According to ML-r2SCAN+U, Fe1 O4 V1 (space group P2/c) (remark: without LO-TO splitting) has a highest optical phonon frequency at Γ of 817 cm-1.
According to ML-HSE06+SOC, ZnSe0.4375Te0.5625/InAs0.1875P0.8125 on InP(001) (remark: this method failed a lab check) has an E_v(ZnSe0.4375Te0.5625) - E_v(InAs0.1875P0.8125) of 0.05 eV.
At the ML-r2SCAN+rVV10 with HSE06 band edges level, a VSe2 contact to ML Sb2Te3 (remark: this method failed a lab check) shows a Schottky barrier height for electrons of 0.42 eV.
At the ML-r²SCAN level, Lu3 O6 Sc1 (space group R-3) shows an isotopically pure average lattice thermal conductivity at room temperature (r2SCAN, BTE) of 13.2 W/(m K).